ML estimates (not calculations)

We ran ML-r²SCAN on the TiPt8/BP(110) metal-semiconductor junction and found that its interface energy per unit area is 0.85 J m-2.